Properties predicted by machine learning (not calculations).

ML-DFT (r2SCAN) run on MgY4Ru5 (#123) finished: intensity reflection coefficient at 633 nm = 45.4 %
ML-DFT (r2SCAN) run on Mg2Hf (I4/mmm) finished: intensity reflection coefficient at 633 nm = 61.7 %
ML-DFT (r2SCAN) run on Y2SeIr3 (P63/mmc) finished: intensity reflection coefficient at 633 nm = 53.1 %
ML-DFT (r2SCAN) run on Sc5Zn5Cu4IrPd3 (F222) finished: intensity reflection coefficient at 633 nm = 56.1 %